Surrogate-model predictions for possibly hypothetical materials (not calculations).

We ran ML-r²SCAN on orthorhombic Ca₂Ag₃Ga₅ (space group Ibam) and found that its reflectance at a wavelength of 633 nm is 66 %. When monoclinic ScMgAuIn (space group C2/m) is calculated with ML-r²SCAN, the reflectance at a wavelength of 633 nm is 55 %. We ran ML-r²SCAN on TmMgIn (space group P-62m) and found that its reflectance at a wavelength of 633 nm is 63 %. We ran ML-r²SCAN on rhombohedral Pd₃Ge₄ (space group R-3m) and found that its reflectance at a wavelength of 633 nm is 62 %. We ran ML-r²SCAN on monoclinic Sr₆Al₃Ga₈Cu₄ (space group P2) and found that its reflectance at a wavelength of 633 nm is 57 %. When monoclinic Sc₂AuSn (space group P2₁/m) is calculated with ML-r²SCAN, the reflectance at a wavelength of 633 nm is 50 %. When tetragonal BaAg₂GeSi (space group I4mm) is calculated with ML-r²SCAN, the reflectance at a wavelength of 633 nm is 39 %. When BaIn19Ga2FeMo4 (space group P4/nmm) is calculated with ML-r²SCAN, the reflectance at a wavelength of 633 nm is 60 %. When orthorhombic Mn₂IrAl (space group Cmcm) is calculated with ML-r²SCAN, the reflectance at a wavelength of 633 nm is 52 %. We ran ML-r²SCAN on monoclinic Ba₂Ca₂Fe₁₁Si₉ (space group C2/m) and found that its reflectance at a wavelength of 633 nm is 48 %. When monoclinic Sr₂RhCu₆Zn (space group C2/m) is calculated with ML-r²SCAN, the reflectance at a wavelength of 633 nm is 59 %. We ran ML-r²SCAN on orthorhombic V₆Ge₂₀Mo₉W₅ (space group Pmmm) and found that its reflectance at a wavelength of 633 nm is 53 %. We ran ML-r²SCAN on monoclinic Mo₃Al₄Ge₂ (space group C2) and found that its reflectance at a wavelength of 633 nm is 45 %. When monoclinic Ba₃YHf₂As₆ (space group C2/m) is calculated with ML-r²SCAN, the reflectance at a wavelength of 633 nm is 39 %. When La2Pd6AlB (space group I4mm) is calculated with ML-r²SCAN, the reflectance at a wavelength of 633 nm is 54 %. When LaSi6 (space group Im-3m) is calculated with ML-r²SCAN, the reflectance at a wavelength of 633 nm is 56 %. We ran ML-r²SCAN on Hf6MnP2 (space group C2/m) and found that its reflectance at a wavelength of 633 nm is 54 %. When RaCaF2 (space group R-3m) is calculated with ML-r²SCAN, the reflectance at a wavelength of 633 nm is 39 %. We ran ML-r²SCAN on Ta2Pt7 (space group C2/m) and found that its reflectance at a wavelength of 633 nm is 56 %. We ran ML-r²SCAN on tetragonal BaTiNbRu₂ (space group I-4m2) and found that its reflectance at a wavelength of 633 nm is 52 %. When Zn2NiAuN (space group P4/mmm) is calculated with ML-r²SCAN, the reflectance at a wavelength of 633 nm is 51 %. We ran ML-r²SCAN on cubic U₄In₉Si₃ (space group Pm-3m) and found that its reflectance at a wavelength of 633 nm is 62 %. We ran ML-r²SCAN on cubic MoMnRhSi (space group F-43m) and found that its reflectance at a wavelength of 633 nm is 55 %. When trigonal PtAuRb₂ (space group P-3m1) is calculated with ML-r²SCAN, the reflectance at a wavelength of 633 nm is 28 %. We ran ML-r²SCAN on orthorhombic Mg₈ScTi₈Nb₇Ir₁₆ (space group Pmn2₁) and found that its reflectance at a wavelength of 633 nm is 54 %. We ran ML-r²SCAN+rVV10 on AuNbSe4 (space group P2/m) and found that its reflectance at a wavelength of 633 nm is 40 %. We ran ML-r²SCAN on Zr4Zn3CoSn5 (space group Pnma) and found that its reflectance at a wavelength of 633 nm is 52 %. We ran ML-r²SCAN on orthorhombic Ag₁₂Bi₂Au₅F₅ (space group Cmmm) and found that its reflectance at a wavelength of 633 nm is 56 %. We ran ML-r²SCAN on tetragonal TbPd₂Ge₂ (space group I4/mmm) and found that its reflectance at a wavelength of 633 nm is 54 %. When TmZr2Te3 (space group P-62m) is calculated with ML-r²SCAN+rVV10, the reflectance at a wavelength of 633 nm is 44 %. When orthorhombic Ba₂Pd₃Ru (space group Pmm2) is calculated with ML-r²SCAN, the reflectance at a wavelength of 633 nm is 48 %. When PdTi2NiIr2Al3 (space group Amm2) is calculated with ML-r²SCAN, the reflectance at a wavelength of 633 nm is 55 %.